{"compound": "AgInTeSe", "space_group": "Cc", "system": "Ag vacancy, in the growth that favours it most", "method": "ML-r2SCAN+rVV10 with HSE06 band edges", "remark": "further charges may be stable", "ΔHf (EF = E_VBM + Eg/2) [eV]": 0.31}
{"compound": "Nd2OSe2", "space_group": "P4/nmm", "system": "Fe substitutional on Nd", "method": "an ML model of the study of a defect (r2SCAN+rVV10, against HSE06's band edges)", "remark": "further charges may be stable", "mid-gap defect formation energy in the most favourable chemical-potential limit [eV]": 1.97}
{"compound": "Ba1 Be2 O8 P2", "space_group": "#164", "system": "point defect Clᵢ", "method": "an ML model of the study of a defect (r2SCAN, against HSE06's band edges)", "remark": "further charges may be stable", "mid-gap defect formation energy in the most favourable chemical-potential limit [eV]": 3.09}
{"compound": "Np1 Rb2 S3", "space_group": "#12", "system": "point defect Sᵢ, in the growth limit that most favours this defect", "method": "ML-r2SCAN+rVV10 with HSE06 band edges", "remark": "further charges may be stable", "ΔHf (EF = E_VBM + Eg/2) [eV]": 1.06}
{"compound": "ZrSiO4", "space_group": "I41/amd", "system": "Ni on Si's site", "method": "an ML model of the study of a defect (r2SCAN, against HSE06's band edges, with one trapped carrier's self-interaction removed)", "remark": "further charges may be stable", "mid-gap defect formation energy in the most favourable chemical-potential limit [eV]": 1.31}
{"compound": "NaZnP", "space_group": "P63/mmc", "system": "O on P's site, in the growth that favours it most", "method": "ML-r2SCAN+rVV10 with HSE06 band edges", "remark": "further charges may be stable", "ΔHf (EF = E_VBM + Eg/2) [eV]": 2.45}
{"compound": "Cd2 Se1 Te2 Zn1", "space_group": "#36", "system": "point defect Sm_Cd, in the growth limit that most favours this defect", "method": "ML-r2SCAN+rVV10 with HSE06 band edges", "remark": "further charges may be stable", "ΔHf (EF = E_VBM + Eg/2) [eV]": 1.12}
{"compound": "Ga2 Ge1 S1", "space_group": "#122", "system": "point defect S_Ge, in the growth limit that most favours this defect", "method": "ML-r2SCAN with HSE06 band edges", "remark": "further charges may be stable", "ΔHf (EF = E_VBM + Eg/2) [eV]": 1.04}